Compound; Space group; Theory; r2SCAN electronic dielectric constant
Cs4Gd2Se5; Cmm2; ML-r²SCAN; 4.1